Machine-learning estimates, not calculations

[surrogate HSE06] monoclinic HfO2, Cu_i-N_i pair: binding energy for Cu_i(+1) + N_i(-1) → Cu_i–N_i(0) = 0.86 eV